Machine-learning estimates, not calculations

{"compound": "4H-SiC", "system": "substitutional aluminum on the silicon sublattice paired with a N_i interstitial", "method": "estimated HSE06", "binding energy of the pair in charge state +1 [eV]": 1.39}
{"compound": "hexagonal BN", "system": "Zr on B's site next to interstitial Li", "method": "ML-predicted HSE06", "binding energy associated with Zr_B(0) + Li_i(+1) → Zr_B–Li_i(+1) [eV]": 1.15}
{"compound": "wurtzite AlN", "space_group": "P63mc", "system": "first-neighbour pair formed by a single Zn atom replacing Al and an interstitial N atom", "method": "ML-HSE06", "complex binding energy with E_F at the valence band's top [eV]": 1.59}
{"compound": "orthorhombic Si2N2O", "system": "Li on Si's site next to Re on Si's site", "method": "surrogate HSE06", "equilibrium binding energy at the valence band's top [eV]": 0.54}